Output of a DFT surrogate for real and hypothetical materials (not simulated directly).

Q: What does ML-r²SCAN give for La2Ni3InSn4 (space group P-4m2)?
A: The ΔE<sub>f</sub> with SOC is -0.6 eV atom⁻¹.

Task: estimate the ML-r²SCAN result for Rb<sub>2</sub>CuO<sub>2</sub> (space group Cm).
Answer: ΔE<sub>f</sub> with SOC -1.1 eV atom⁻¹